Values estimated by a neural network for real and hypothetical materials (not simulated directly).

At the ML-r2SCAN with HSE06 band edges level, the point defect Nb_Hf in Ba2HfO4 in Fddd (growth conditions giving the lowest defect formation energy) (remark: further charges may be stable) shows a formation energy with the Fermi level at midgap of -0.44 eV.

According to ML-DFT (r2SCAN), KLiBaF4 in Cmcm has a hole effective mass of 4.5 mₑ.

According to ML-DFT (r2SCAN), the Zn2GaPN4(102) surface in I-42m has an ionisation energy of 5.39 eV.

According to ML-DFT (PBEsol), Sc7Ni2Ag3Ir2Pt6 in P-4m2 has an electrical resistivity at 300 K of 15.2 uOhm cm.